Surrogate-model predictions

{"compound": "wurtzite GaN", "system": "Sb on Ga's site next to Sc on Ga's site", "method": "ML-estimated HSE06", "binding energy at E_F = the valence band's top [eV]": 0.04}
{"compound": "3C-SiC", "system": "nearest-neighbor pair of P in place of one Si atom and a Nb_Si substitution", "method": "estimated HSE06", "binding energy (Fermi level at the valence band's top) [eV]": -0.42}
{"compound": "Hf0.5Zr0.5O2 in hafnia's polar orthorhombic form, with Hf and Zr in alternate (001) planes", "system": "In_Hf-V_O pair", "method": "surrogate HSE06", "neutral binding energy [eV]": 3.95}
{"compound": "bixbyite diindium trioxide", "space_group": "Ia-3, no. 206", "system": "tin on the indium site paired with a vanadium interstitial defect", "method": "ML-predicted hybrid DFT (HSE06)", "binding energy (positive if they attract) (Sn_In(+1) + vanadium_i(+3) → Sn_In–vanadium_i(+4)) [eV]": -0.98}